Estimates, from a fitted model

Columns: ML-estimated refraction index; ML-estimated volume per atom [Å³ per atom]; ML-estimated melting point [K]
LiGdMo2O8 [C2/c, #15]: 2.01, 12.86, 1330
P2H8BeF4: 1.49, 10.32, 337
CrTiErCaO6: 2.23, 11.08, 2266
Fe1.008Mg0.042Mn0.01Ge0.96H6O6: 1.70, 8.17, 741
K3NaInCl7: 1.57, 27.6, 800
KLa(MoS4)2: 2.55, 25.4, 1166
KAlH2CO5: 1.54, 10.66, 896
Li2GeCl6: 1.71, 22.5, 553
CaSr2O2Cl2 [I4/mmm, #139]: 1.77, 20.2, 1587
Sr0.132Cd0.277Sn0.1182Pb0.4728F2 [Fm-3m]: 1.71, 15.69, 983
SrO3H4: 1.57, 9.52, 804
Cl15Cr2Cs3Mg3: 1.70, 26.9, 895
HoInSi2Te7: 3.37, 31.7, 1045
Fe2TaSbO8: 2.32, 10.96, 1719
O8PrTlW2: 2.17, 14.24, 1520
LiCa0.98Mg0.02N [Pnma, #62]: 2.33, 14.32, 1347
H8PdN2F4: 1.53, 8.63, 502
BaH5C3TeO6 [P21/m]: 1.75, 12.26, 620
rubidium strontium fluoride (RbSrF3): 1.39, 20.1, 1373
NaScSi2S6: 2.26, 21.9, 1214
Ba2.55Sr0.45Fe2Si3S12: 2.24, 23.9, 1385
KAlW2O8: 1.73, 15.94, 1359
GeCl2.4Br1.6: 1.71, 32.4, 260
LuH3O3: 1.75, 8.47, 987
Mo2ZnK2O14H12: 1.63, 11.56, 596
CaBr2O6: 1.70, 15.42, 726
CdAg2B2F10: 1.43, 12.84, 622
SrK2H12S2O14 [P21/c, #14]: 1.47, 11.15, 610
PH4NbSe3: 2.63, 17.90, 618
ZnMn2V2O8 [P21/c, #14]: 2.16, 11.96, 1340
Fe5Y3S12: 3.12, 19.79, 1413
Ge0.7Sn0.3Se: 4.12, 24.3, 820